Calculated results with some random noise added

Calculations on S on O's site next to Sn on Hf's site in monoclinic HfO2 with approximate HSE06 (remark: a level of S_O–Sn_Hf may be missing) yield a binding energy (attraction positive) for S_O(+4) + Sn_Hf(0) → S_O–Sn_Hf(+4) of 0.79 eV.